# Values estimated by a neural network for materials that may not exist

GaZnSbTe (R3m, No. 160) / ML-HSEsol / optical dielectric constant: 10.3